Machine-learning estimates, not calculations

| compound | method | remark | ideal work of separation (W<sub>sep</sub>) [J m⁻²] |
|---|---|---|---|
| P4/mmm MnAl(001) on Fd-3m LaRh2(100) | surrogate r2SCAN+rVV10 | - | 3.69 |
| orthorhombic antimony selenide (101)/cubic zinc sulfide (110) | surrogate r2SCAN+rVV10 | - | 0.28 |
| P-6m2 LiPd(0001) on P63mc ZnS(10-10) | surrogate r2SCAN+rVV10 | this method failed a lab check: work of separation | 1.31 |
| hexagonal NdGa<sub>2</sub> (0001)/cubic beryllium selenide (111)A | surrogate r2SCAN+rVV10 | this method failed a lab check: work of separation | 1.9 |
| P4/mmm FePd(001) on P4/mbm Nb3Si2(111) | surrogate r2SCAN+rVV10 | - | 4.62 |
| Fm-3m Co2MnGa(100) on P4/nmm LaCuOSe(102) | surrogate r2SCAN+rVV10 | this method failed a lab check: work of separation | 1.94 |
| Fm-3m K2Te(111) on C2/m NiPS3(001) | surrogate r2SCAN+rVV10 | - | 0.35 |
| orthorhombic vanadium monoboride (010)/orthorhombic yttrium orthoaluminate (100) | surrogate r2SCAN+rVV10 | this method failed a lab check: work of separation | 2.51 |